Estimates, from a fitted model

compound | ML-estimated thermal conductivity λ [W/(m K)]
YbNdFeCoO6 | 3.52
I₂O₇ | 5.6
TaN₀.₈₃₄₃O₀.₀₉₂₇ | 19.6
Ag₂FeGeO₄ | 1.44
YbMg₂As₂ | 3.57
Zn2SO3F2 (Pnma) | 1.97
Cs₂ZrTeO₆ | 3.43
orthorhombic Ag₈ZrSe₆ (Pna2₁, no. 33) | 0.258
AgAs₂ | 3.97
K₃Pb₅Cl₃F₁₀ | 0.71
CsSb₂Se₃ | 0.68
NbCu₃Se₀.₇S₃.₃ | 2.88
Cs2Zn3Se4 | 0.85
Ba₅Si₂As₆ | 1.17
Tl2In2Te3Se (C2) | 0.390
rhombohedral P₀.₉₄Sn₀.₀₆ (R-3m, no. 166) | 4.48